Machine-learning estimates, not calculations

1. P21/c Ba3As14(010) on Fm-3m RbBr(100): ML-estimated r2SCAN+rVV10 work of separation 0.18 J/m²
2. α-W(110) on top of hexagonal NbAu2(10-10): ML-estimated r2SCAN+rVV10 work of separation 5.32 J/m²
3. P2/c ScNbO4(010) on Fm-3m Rb2PtCl6(100): ML-estimated r2SCAN+rVV10 work of separation 0.33 J/m²
4. Pt(111)/IrO2(101) (rutile structure) stack: ML-estimated r2SCAN+rVV10 (remark: this method has passed no lab check, and failed one on pairs that react) work of separation 2.15 J/m²
5. cubic SiGe(110) on top of cubic OsSi(110): ML-estimated r2SCAN+rVV10 work of separation 2.88 J/m²
6. hexagonal Zn(0001) on top of monoclinic TaAs2(20-1): ML-estimated r2SCAN+rVV10 work of separation 1.38 J/m²
7. α-SrTa2O6(001) on top of rhombohedral NaHF2(11-20): ML-estimated r2SCAN+rVV10 work of separation 0.75 J/m²
8. Zr(0001) on HfGeO4(112) (scheelite structure): ML-estimated r2SCAN+rVV10 (remark: this method failed a lab check: a work of adhesion's change between two substrates) work of separation 3.46 J/m²
9. cubic BP(110) on top of cubic SnF3(110): ML-estimated r2SCAN+rVV10 work of separation 1.37 J/m²
10. cubic LaTe(100) on top of cubic RhSi(110): ML-estimated r2SCAN+rVV10 work of separation 1.86 J/m²
11. tetragonal MnIr(112) on top of B2 YbIn(110): ML-estimated r2SCAN+rVV10 work of separation 3.36 J/m²
12. tetragonal TaP(001) on top of hexagonal Ti2AlC(0001): ML-estimated r2SCAN+rVV10 work of separation 4.53 J/m²